Estimated by a model fitted to DFT

{"compound": "diplatinum silicide (112)/CaMg2Sb2(0001) interface", "method": "ML-estimated r²SCAN+rVV10", "remark": "this method failed a lab check: work of separation", "work of separation W_sep [J m-2]": 1.66}
{"compound": "indium(101) deposited on aluminum nitride (11−20)", "method": "ML-estimated r²SCAN+rVV10", "remark": "this method failed its lab check", "work of separation W_sep [J m-2]": 1.1}
{"compound": "PrCd(100)/nickel disilicide (111) interface", "method": "ML-estimated r²SCAN+rVV10", "work of separation W_sep [J m-2]": 2.8}
{"compound": "titanium aluminide (001)/HgIn(01-12) interface", "method": "ML-estimated r²SCAN+rVV10", "work of separation W_sep [J m-2]": 3.03}
{"compound": "orthorhombic perovskite barium titanate (100)/PZT 50/50 (110) [perovskite (100)] interface", "method": "ML-estimated r²SCAN+rVV10", "work of separation W_sep [J m-2]": 2.53}
{"compound": "platinum silicide (100)/MgCu2(100) interface", "method": "ML-estimated r²SCAN+rVV10", "work of separation W_sep [J m-2]": 2.83}
{"compound": "Fm-3m Na2S(110) on Fm-3m CaF2(110)", "method": "ML-estimated r²SCAN+rVV10", "work of separation W_sep [J m-2]": 0.6}
{"compound": "Pm-3m NdCd(110) on I-42d CdSnAs2(110)", "method": "ML-estimated r²SCAN+rVV10", "remark": "this method failed a lab check: work of separation", "work of separation W_sep [J m-2]": 1.61}